Machine-learning estimates, not calculations

## dicobalt silicide (101) [Pnma] grown on cobalt(111) [Fm-3m]
estimated r2SCAN+rVV10 results
W<sub>sep</sub>: 4.5 J m⁻²

## ScPt(110) [Pm-3m] grown on bismuth(01-12) [R-3m]
estimated r2SCAN+rVV10 results
W<sub>sep</sub>: 1.5 J m⁻²

## P63/mmc Ta4AlC3(0001) on Cmcm HfTe5(010)
estimated r2SCAN+rVV10 results
W<sub>sep</sub>: 1.96 J m⁻²

## Cu<sub>6</sub>Sn<sub>5</sub>(001) [C2/c] grown on praseodymium nitride (100) [Fm-3m]
estimated r2SCAN+rVV10 results
remark: this method failed a lab check: work of separation
W<sub>sep</sub>: 1.38 J m⁻²

## Pna21 BeSiN2(010) on Pnma TcP3(100)
estimated r2SCAN+rVV10 results
W<sub>sep</sub>: 2.04 J m⁻²

## Na<sub>2</sub>HgO<sub>2</sub>(001) [I4/mmm] grown on silver cobalt oxide (0001) [P6<sub>3</sub>/mmc]
estimated r2SCAN+rVV10 results
W<sub>sep</sub>: 1.01 J m⁻²

## scandium monosulfide (100) [Fm-3m] grown on lanthanum monosulfide (100) [Fm-3m]
estimated r2SCAN+rVV10 results
W<sub>sep</sub>: 0.66 J m⁻²

## TmTl(100) [Pm-3m] grown on magnesium indium sulfide (100) [Fd-3m]
estimated r2SCAN+rVV10 results
remark: this method failed a lab check: work of separation
W<sub>sep</sub>: 3.23 J m⁻²